| formula | space group | method | ionic dielectric constant ε_ion |
|---|---|---|---|
| SrCuOF | P4/nmm | ML-r²SCAN and HSE06 | 7 |
| Fe₂OF₄ | P2₁/c | ML-r²SCAN+U and HSE06 | 6 |
| Ca2ScAlS5 | Cmc21 | ML-r2SCAN meta-GGA | 10 |
| LaCrO4 | I4122 | ML-r²SCAN+U and HSE06 | 10 |
| RbTl₃B₄O₈ | R-3c | ML-r2SCAN meta-GGA | 7 |
| FeF2 | P42/m | ML-r²SCAN+U and HSE06 | 4.2 |
| LiN₃O₅ | I222 | ML-r2SCAN meta-GGA | 2.8 |
| CoMn₂SiO₄ | Cm | ML-r²SCAN+U and HSE06 | 6 |
| Na₃Ti₃PN₂O₁₂ | P2 | ML-r²SCAN+U and HSE06 | 11 |
| NaLi₂AlO₃ | Pnma | ML-r2SCAN meta-GGA | 5 |
| ordered Mg₀.₂₅Cd₀.₅Zn₀.₂₅Te | I-42m | ML-r²SCAN and r²SCAN+rVV10 | 2.8 |
| TiZn2Cr2GeO8 | I-42m | ML-r2SCAN meta-GGA | 8 |